Rough figures, taken from calculations and perturbed at random.

Evaluating the solute-vacancy binding energy (positive if they attract) for In migration by the vacancy mechanism in Cu (Fm-3m, fcc, on Cu's site, paired with a vacancy of Cu) with approximate DFT-r2SCAN gives 0.35 eV.
Within approximate DFT-r2SCAN, the solute-vacancy binding energy (positive if they attract) for vacancy-mediated Ge diffusion on the W sublattice in W (Im-3m, bcc) comes to 0.6 eV.
Next is vacancy-mediated W diffusion on the Ni sublattice in Ni (Fm-3m, fcc), where approximate DFT-r2SCAN puts the solute-vacancy binding energy (positive if they attract) at about 0.11 eV.
Checked the approximate DFT-r2SCAN solute-vacancy binding energy (positive if they attract) for vacancy-mediated W diffusion on the Ru sublattice in Ru (P63/mmc, hcp) and got 0.06 eV.
Approximate DFT-r2SCAN | vacancy-mediated Mg diffusion on the Al sublattice in Al (Fm-3m, fcc) | solute-vacancy binding energy (positive if they attract) | -0.02 eV
Approximate DFT-r2SCAN | vacancy-mediated Cu diffusion on the Pt sublattice in Pt (Fm-3m, fcc) | solute-vacancy binding energy (positive if they attract) | 0.03 eV
Question: For vacancy-mediated Au diffusion on the Ta sublattice in Ta (Im-3m, bcc), what is the solute-vacancy binding energy (positive if they attract) in approximate DFT-r2SCAN? Answer: 0.31 eV.
Within approximate DFT-r2SCAN, the solute-vacancy binding energy (positive if they attract) for vacancy-mediated Nb diffusion on the Al sublattice in Al (Fm-3m, fcc) comes to 0.20 eV.
In approximate DFT-r2SCAN, the solute-vacancy binding energy (positive if they attract) associated with vacancy-mediated Cu diffusion on the Mo sublattice in Mo (Im-3m, bcc) is 0.17 eV.
The solute-vacancy binding energy (positive if they attract) obtained with approximate DFT-r2SCAN for vacancy-mediated Co diffusion on the Ag sublattice in Ag (Fm-3m, fcc) is about 0.00 eV.
Within the approximate DFT-r2SCAN approximation, the solute-vacancy binding energy (positive if they attract) for vacancy-mediated Sn diffusion on the Rh sublattice in Rh (Fm-3m, fcc) takes the value about 0.30 eV.
The approximate DFT-r2SCAN data give the solute-vacancy binding energy (positive if they attract) for vacancy-mediated Nb diffusion on the Au sublattice in Au (Fm-3m, fcc) as 0.12 eV.
For vacancy-mediated Co diffusion on the Au sublattice in Au (Fm-3m, fcc), approximate DFT-r2SCAN gives the solute-vacancy binding energy (positive if they attract) as about -0.03 eV.
In the case of Si migration by the vacancy mechanism in Nb (Im-3m, bcc, on Nb's site, paired with a vacancy of Nb), the solute-vacancy binding energy (positive if they attract) from approximate DFT-r2SCAN is about 0.49 eV.
Modelling vacancy-mediated Nb diffusion on the Ru sublattice in Ru (P63/mmc, hcp) with approximate DFT-r2SCAN, one finds that the solute-vacancy binding energy (positive if they attract) is 0.18 eV.
